# Properties predicted by machine learning for materials that may not exist (not calculations)

In₀.₀₆₂₅Al₀.₅Ga₀.₄₃₇₅N/InN heterojunction, (0001) orientation, at the in-plane lattice constant of AlN by ML-HSE06+SOC (remark: this method failed a lab check) -> conduction band offset (second layer relative to the first layer) -1.58 eV